Machine-learning estimates for known or invented materials (not calculations):

Calculations on In3MgYZn (Cmcm) with ML-r²SCAN yield a bulk modulus under hydrostatic loading of 56 GPa.
Calculations on CaLaO6Ti2 (Pmn21) with ML-r²SCAN yield a bulk modulus under hydrostatic loading of 178 GPa.
With ML-r²SCAN, we obtain for Mg2ZrSc2Al5Ga2 (Pnma) a bulk modulus under hydrostatic loading of 84 GPa.
Calculations on In2Y (Pccm) with ML-r²SCAN yield a bulk modulus under hydrostatic loading of 63 GPa.
With ML-r2SCAN+U, we obtain for HfMnO6Sc2 (Fm-3m) a bulk modulus under hydrostatic loading of 172 GPa.
Calculations on Y2CrAuC (P4/mmm) with ML-r²SCAN yield a bulk modulus under hydrostatic loading of 104 GPa.
With ML-r²SCAN, we obtain for Bi8InTi4 (F-43m) a bulk modulus under hydrostatic loading of 53 GPa.
With ML-r2SCAN+rVV10, we obtain for CuSn2Ge (Pmmn) a bulk modulus under hydrostatic loading of 68 GPa.
With ML-r²SCAN, we obtain for GaGeY2 (P21/m) a bulk modulus under hydrostatic loading of 80 GPa.
With ML-r²SCAN, we obtain for YZr3Al3Zn9Fe3Pt (Pmm2) a bulk modulus under hydrostatic loading of 112 GPa.
With ML-r²SCAN, we obtain for Ga6Ho4Mg5S20 (C2/m) a bulk modulus under hydrostatic loading of 64 GPa.
Calculations on Nb3O2S4 (C2/m) with ML-r2SCAN+rVV10 yield a bulk modulus under hydrostatic loading of 43 GPa.
Calculations on CaPm2Si5 (P-3m1) with ML-r²SCAN yield a bulk modulus under hydrostatic loading of 76 GPa.
With ML-r²SCAN, we obtain for B5Pt10Sr11Y12 (C2/m) a bulk modulus under hydrostatic loading of 43 GPa.
With ML-r²SCAN, we obtain for Hf2Pd2Al (Immm) a bulk modulus under hydrostatic loading of 152 GPa.
Calculations on ZrNb2Mo (P4/mmm) with ML-r²SCAN yield a bulk modulus under hydrostatic loading of 158 GPa.
With ML-r²SCAN, we obtain for BaF5La (C2/c) a bulk modulus under hydrostatic loading of 73 GPa.
Calculations on Ga5Mg (I4/mcm) with ML-r²SCAN yield a bulk modulus under hydrostatic loading of 57 GPa.
With ML-r2SCAN+rVV10, we obtain for NiS4Si (C2/c) a bulk modulus under hydrostatic loading of 15 GPa.
Calculations on Hg3In19La5Pd2Zr2 (Fmm2) with ML-r²SCAN yield a bulk modulus under hydrostatic loading of 66 GPa.
With ML-r²SCAN, we obtain for LaNiGe2 (P4/mmm) a bulk modulus under hydrostatic loading of 96 GPa.
With ML-r²SCAN, we obtain for Mn3Al16Fe9Pt8 (Cmmm) a bulk modulus under hydrostatic loading of 153 GPa.
Calculations on La2MgGa3 (Fmmm) with ML-r²SCAN yield a bulk modulus under hydrostatic loading of 58 GPa.
Calculations on C3La6Se2Si (C2/m) with ML-r2SCAN+rVV10 yield a bulk modulus under hydrostatic loading of 75 GPa.